TiSi2MoIr2Pt3 (Pmm2) by ML-r2SCAN -> states at Fermi level 0.402 per eV per atom
FeAgSb4 (P2/m) by ML-r2SCAN -> states at Fermi level 0.388 per eV per atom
Cr2Re3MoC2 (P63/mcm) by ML-r2SCAN -> states at Fermi level 0.466 per eV per atom
RhV9S20 (P-1) by ML-r²SCAN+rVV10 -> states at Fermi level 0.210 per eV per atom
IrCa<sub>4</sub>C<sub>3</sub> (P-3m1) by ML-r2SCAN -> states at Fermi level 0.468 per eV per atom
SmF (Fm-3m) by ML-r²SCAN+U -> states at Fermi level 0.588 per eV per atom
La9In9Fe3CoPd6Pt3 (R-3m) by ML-r2SCAN -> states at Fermi level 0.62 per eV per atom
Y<sub>2</sub>Cu<sub>14</sub>Te<sub>3</sub>RuBr<sub>2</sub>O<sub>16</sub> (P3m1) by ML-r2SCAN -> states at Fermi level 0.150 per eV per atom